1. YFeSi2O7 (space group C2/m): ML-r²SCAN+U mh* 7.4 m_0
2. Ca4GaNbO8 (space group P21/c): ML-DFT (r2SCAN) mh* 7.8 m_0